(100) tetragonal Ta5MnSi2 surface [I4/mcm, #140] by ML-r²SCAN → work function 4.2 eV
fcc Ni, manganese dissolved at low concentration by ML-r²SCAN → heat of solution from its element -0.4 eV
(021) orthorhombic Cu3TaTe2S2 surface [Cmm2, #35] by ML-r2SCAN+rVV10 → surface energy 0.6 J/m²
Pt (111)/BiNbO4 (010) by ML-r2SCAN+rVV10 with HSE06 band edges (remark: this method failed a lab check) → electron barrier 2.5 eV
ML BiOCl on a Sn (100) electrode by ML-r2SCAN+rVV10 → unrelaxed work of separation 0.3 J/m²
cubic NiPdZn2 [Fm-3m, #225] by ML-r²SCAN → bulk modulus 165 GPa
(100) tetragonal WSi2O7 surface [P4bm, #100], from the bulk band edges by ML-r²SCAN → ionization potential 8.8 eV
triclinic Ca4Cu5SbTe8 [P-1, #2] by ML-r²SCAN → static permittivity 30
CrBeC2 [Pna21], (010) surface by ML-r²SCAN → surface energy 2.0 J/m²
Tm2Ti2O7 [Fd-3m], Cl on O's site, in the growth that favours it most by ML-r2SCAN with HSE06 band edges (remark: further charges may be stable) → formation energy with Fermi level in mid gap 1.2 eV
tetragonal Ba8Zr3Sb4O24 [I4/mmm, #139] by ML-r²SCAN (remark: without LO-TO splitting) → top optical phonon 801 cm⁻¹
Al0.125Ga0.875P/Al0.3125Ga0.6875P heterojunction, coherently strained to (001)-oriented Al0.3125Ga0.6875P by ML-HSE06 + SOC (remark: this method failed a lab check) → electron barrier from the first layer into the second -0.1 eV